Machine-learning estimates for materials that may not exist:

We ran ML-r²SCAN+rVV10 on amorphous ZrO₂-doped SrO (15 mol% ZrO₂) (remark: a learned potential made the glass) and found that its energy of formation ΔEf is -3.10 eV per atom.
When amorphous Si₇₇As₂₃ is calculated with ML-r²SCAN with HSE06's shift (remark: a learned potential made the glass; this method failed a lab check), the estimated optical gap E_opt from Tauc extrapolation is 1.37 eV.
When the orthorhombic HfSi (001)/orthorhombic Bi₂SiO₅ (100) contact is calculated with ML-r²SCAN+rVV10 with HSE06 band edges (remark: this method failed a lab check), the n-type Schottky barrier height is 1.04 eV.
We ran ML-HSE06+SOC on the In₀.₅₆₂₅Al₀.₄₃₇₅As₀.₂₅P₀.₇₅–In₀.₃₇₅Ga₀.₆₂₅As₀.₂₅P₀.₇₅ heterointerface grown on AlAs₀.₈₇₅P₀.₁₂₅(001) (remark: this method failed a lab check) and found that its Ec(In₀.₃₇₅Ga₀.₆₂₅As₀.₂₅P₀.₇₅) - Ec(In₀.₅₆₂₅Al₀.₄₃₇₅As₀.₂₅P₀.₇₅) is -0.16 eV.